# Neural-network predictions

Q: What does ML-r²SCAN give for SrMg₉Ga₃ (space group P2/m)?
A: The modulus of elasticity in shear is 26.0 GPa.

Q: What does ML-r²SCAN give for InAl(PO₄)₂ (space group C2/m)?
A: The modulus of elasticity in shear is 77 GPa.

Task: estimate the ML-r²SCAN result for Sc₈PtZn₂ (space group P4mm).
Answer: modulus of elasticity in shear 37.0 GPa

Task: estimate the ML-r2SCAN+rVV10 result for Zn₂SeS (space group Pna2₁).
Answer: modulus of elasticity in shear 32.3 GPa

Q: What does ML-r²SCAN give for W35VBeGe35 (space group P1)?
A: The modulus of elasticity in shear is 106 GPa.

Q: What does ML-r²SCAN give for LuY₆Ni₆ (space group Immm)?
A: The modulus of elasticity in shear is 26.4 GPa.

Q: What does ML-r2SCAN+rVV10 give for C₅H₄S₂CuN (space group P2₁/c)?
A: The modulus of elasticity in shear is 7.4 GPa.

Q: What does ML-r²SCAN give for Ba7Sr9La2O19 (space group P-1)?
A: The modulus of elasticity in shear is 46.5 GPa.

Task: estimate the ML-r²SCAN result for Ti₁₁MoSn₆ (space group P3̄1m).
Answer: modulus of elasticity in shear 55 GPa

Q: What does ML-r²SCAN give for Hf₂Sb₃P₂Ir₁₀ (space group P4/mmm)?
A: The modulus of elasticity in shear is 75 GPa.

Q: What does ML-r²SCAN give for TiNiAs₂ (space group P3̄m1)?
A: The modulus of elasticity in shear is 66 GPa.

Task: estimate the ML-r2SCAN+rVV10 result for OsPTe (space group P2₁/c).
Answer: modulus of elasticity in shear 118 GPa

Q: What does ML-r²SCAN give for RbCd₂PtSe₂Cl₇ (space group P1)?
A: The modulus of elasticity in shear is 6.3 GPa.

Task: estimate the ML-r²SCAN result for Na₄SBr₂ (space group Cmmm).
Answer: modulus of elasticity in shear 9.2 GPa

Task: estimate the ML-r²SCAN result for InZrS2 (space group R3m).
Answer: modulus of elasticity in shear 19.8 GPa

Task: estimate the ML-PBEsol result for Ba3InN (space group C2/m).
Answer: modulus of elasticity in shear 8.4 GPa